Crystal & Symmetry & System & Functional & Remark & Result \\
\hline
(10$\bar{1}$)-oriented RaAg$_{2}$NiF$_{6}$ surface & P2$_{1}$/c & from the bulk band edges & ML-r²SCAN+U & - & ionization potential 5.79 eV \\
amorphous Zr52Si48 oxide & - & - & ML-r²SCAN+rVV10 & a learned potential made the glass & Young's modulus 92 GPa \\
ZnIrF$_{6}$ & P312 & - & ML-r²SCAN & without LO-TO splitting & maximum zone-center phonon frequency (no LO-TO splitting) 626 cm-1 \\
glassy nickel-yttrium (61 at.% Ni and 39 at.% Y) & - & - & ML-r²SCAN & a learned potential made the glass; the modulus is about 15% above a fully relaxed glass's & Young's modulus 63 GPa \\
(010)-oriented Sr$_{2}$Cd$_{4}$InGaAs$_{6}$ surface & P2$_{1}$2$_{1}$2 & from the bulk band edges & ML-r²SCAN+rVV10 & - & ionization potential 4.27 eV \\
LaPdP & P6$_{3}$mc & - & ML-r²SCAN, quasi-harmonic to first order & - & mean linear thermal expansion coefficient at room temperature from r2SCAN 10.7 ppm/K \\
SrNb$_{6}$In$_{7}$Ir$_{2}$ & P4mm & - & ML-r²SCAN & - & plasma frequency ω$_{p}$ 2.97 eV \\
Zn$_{4}$Co$_{4}$Rh & R$\bar{3}$m & Zn and Rh on each other's sites, charge: 0 & ML-r²SCAN & - & site-exchange energy for two neighboring atoms 0.06 eV \\